Surrogate-model predictions for materials that may not exist (not simulated directly).

Calculations on an I atom occupying a Se lattice site in monoclinic CuBeGaSe$_3$ (copper beryllium gallium selenide) (space group Cm, monoclinic) with ML-DD-RSH-CAM (remark: further charges may be stable) yield a transition level below conduction band (0/-1) of 0.34 eV.
Calculations on hexagonal Lu$_2$TiSnO$_7$ (lutetium titanium tin oxide) (space group P-6, hexagonal) with ML-HSE06 yield an electronic polarisability of 16.5 Å³ per formula unit.
With ML-r2SCAN+rVV10, we obtain for orthorhombic BaTh5 (space group Cmmm) a highest plasma frequency of 4.42 eV.
Calculations on orthorhombic Be$_2$VN$_3$ (beryllium vanadium nitride) (space group Cmc2$_1$, orthorhombic) with ML-r2SCAN shifted to the HSE06 gap yield a refractive index at long wavelengths of 2.69.
With ML-r2SCAN, we obtain for Y3Co7 (space group P-1) a resistivity times mean free path along best axis of 21.3 ×10⁻¹⁶ Ω m².
Calculations on tetragonal Nb$_2$WAl$_9$ intermetallic (space group P4/mmm, tetragonal) with ML-r2SCAN yield a width of hyperbolic range of 0.000 eV.
With ML-r2SCAN + spin-orbit coupling, we obtain for trigonal Y$_3$SF$_7$ (space group P3m1, trigonal) a conduction spin splitting of 0.0 meV.
With ML-r2SCAN+rVV10, we obtain for cubic Ba$_2$MgWO$_6$(110) with an orthorhombic CrB(010) overlayer a shortest distance across of 1.84 Å.
With ML-r2SCAN+rVV10, we obtain for trigonal Ba$_2$Zr$_3$Ag$_6$Sn intermetallic (space group P-3m1, trigonal) a volume of 24.6 Å³ per atom.
Calculations on tetragonal BaIn$_3$Al intermetallic (space group I4mm, tetragonal) with ML-r2SCAN yield a daylight through a 10 nm film of 15.4 %.
Calculations on monoclinic ordered Mg$_{0.5}$Zn$_{1.5}$Ag$_3$ (space group P2$_1$/m, monoclinic) with ML-r2SCAN yield an interband ε2 (0.75 eV) of 37.4.
With ML-r2SCAN, we obtain for monoclinic GdY$_2$SbO$_6$ (space group P2$_1$/c, monoclinic) a lead of parallel spins over the best other order of -1 meV per magnetic atom.
Calculations on BeSnP2 (space group P4/mmm) with ML-r2SCAN yield a strongest infrared line's intensity of 832 km/mol.
With ML-HSE06, we obtain for monoclinic CrI$_2$ (chromium iodide) (space group C2/m, monoclinic) a refractive index of 2.17.
With ML-r2SCAN, we obtain for tetragonal Y$_3$WN$_5$ (yttrium tungsten nitride) (space group I4/mcm, tetragonal) a predicted least direct gap of 1.22 eV.
With ML-r2SCAN, we obtain for cubic ZrTa$_3$Ru$_4$ intermetallic (space group Im-3m, cubic) a Young's modulus of 202 GPa.